A fitted model's guesses for known or invented materials (not simulated directly):

compound & space group & system & method & lattice thermal conductivity at a grain size of 100 nm [W m-1 K-1] \\
\hline
CaSr2SbN & P4/mmm & at 300 K & ML-r2SCAN & 2.85 \\
Hg₃Sn₂Ag₆GeS₁₂ & #1 & temp. 300 K & ML-r2SCAN+rVV10 & 0.330 \\
RuIn₃Na₃O₈ & #10 & temp. 300 K & ML-r2SCAN & 4.5 \\
HgBa₃F₈ & #139 & temp. 300 K & ML-r2SCAN & 1.63 \\
Pd₂Ga₂Sr₄O₁₁ & #5 & temp. 300 K & ML-r2SCAN & 1.68 \\
Nb₃Ta₃TeN₆O₉ & #15 & temp. 300 K & ML-r2SCAN & 4.6 \\
ZrNF & #14 & temp. 300 K & ML-r2SCAN & 5.4 \\
Nb₂HfO₇ & #15 & temp. 300 K & ML-r2SCAN+U & 3.39 \\
HoNaO₂ & #14 & temp. 300 K & ML-r2SCAN & 3.81 \\
CaSbMnF6 & P42nm & at 300 K & ML-r2SCAN+U & 1.17 \\
CdP2 & P-1 & at 300 K & ML-r2SCAN+rVV10 & 2.11 \\
TiSn2RhO6 & R3 & at 300 K & ML-r2SCAN & 3.18 \\
Sr3PdSb2 & Pnma & at 300 K & ML-r2SCAN & 0.87 \\
Ac2Sm2N2O3 & P-1 & at 300 K & ML-r2SCAN & 2.80 \\
ordered In₀.₁₂₅Al₀.₈₇₅Sb & #31 & temp. 300 K & ML-r2SCAN+rVV10 & 7.1 \\
MgSrBaSb₂ & #36 & temp. 300 K & ML-r2SCAN+rVV10 & 1.38 \\